Predictions of a model fitted to DFT for known or invented materials

crystal  space group  functional  P-wave velocity V_P [km/s]
Rb₃Na₃Mo₂N₆  C2/m  ML-r²SCAN  4.39
Mg5Zn5Ga2  C2/m  ML-r²SCAN  4.45
Sc₅In₃  P4/mmm  ML-r²SCAN  4.82
Mn₂GaSi  Pm3̄m  ML-r²SCAN  5.63